Yb2CoGe2 (space group P4/mbm) by ML-r2SCAN meta-GGA → g(EF) 1.24 per eV per atom
O3Pd2Pb (space group #123) by ML-r2SCAN meta-GGA → g(EF) 0.195 per eV per atom
Co3Sb (space group #65) by ML-r2SCAN meta-GGA → g(EF) 0.621 per eV per atom
Zr3MoZn2 (space group #123) by ML-r2SCAN meta-GGA → g(EF) 0.81 per eV per atom
Fe2HfPt9 (space group #123) by ML-r2SCAN meta-GGA → g(EF) 0.553 per eV per atom
Sr3BeMg12 (space group #123) by ML-r2SCAN meta-GGA → g(EF) 0.620 per eV per atom
Fe5Ta11 (space group Pm) by ML-r2SCAN meta-GGA → g(EF) 0.74 per eV per atom
Ga4Si13NiPt9 (space group #12) by ML-r2SCAN meta-GGA → g(EF) 0.225 per eV per atom
NiAuAs (space group #129) by ML-r2SCAN meta-GGA → g(EF) 0.480 per eV per atom
YRh2SnSb (space group #129) by ML-r2SCAN meta-GGA → g(EF) 0.486 per eV per atom
MnRh4Al3 (space group #123) by ML-r2SCAN meta-GGA → g(EF) 0.171 per eV per atom
SrAgZnSi2 (space group #119) by ML-r2SCAN meta-GGA → g(EF) 0.210 per eV per atom
K8LiSc4Ag2Te3 (space group #63) by ML-r2SCAN+rVV10 → g(EF) 0.504 per eV per atom
La2AlAuZn4 (space group Amm2) by ML-r2SCAN meta-GGA → g(EF) 0.464 per eV per atom
Ti4Fe3Ni9Ir2Rh2 (space group #47) by ML-r2SCAN meta-GGA → g(EF) 0.467 per eV per atom
Pu6Hf2Zr3Sn6 (space group #6) by ML-r2SCAN meta-GGA → g(EF) 0.80 per eV per atom
Yb6Ga5Cu6Ag6Sn5 (space group #6) by ML-r2SCAN meta-GGA → g(EF) 0.690 per eV per atom
AgCd2Te4 (space group #227) by ML-r2SCAN meta-GGA → g(EF) 0.553 per eV per atom
LaNPdSnAs (space group #129) by ML-r2SCAN meta-GGA → g(EF) 0.313 per eV per atom
NiRh4Au7 (space group #2) by ML-r2SCAN meta-GGA → g(EF) 0.80 per eV per atom
HgCr5Te8 (space group #164) by ML-r2SCAN meta-GGA → g(EF) 0.300 per eV per atom
Ba6Ca7 (space group C2/m) by ML-r2SCAN meta-GGA → g(EF) 0.79 per eV per atom
CuSbN2 (space group #194) by ML-r2SCAN+rVV10 → g(EF) 0.134 per eV per atom
DyNi4As3 (space group #123) by ML-r2SCAN meta-GGA → g(EF) 0.607 per eV per atom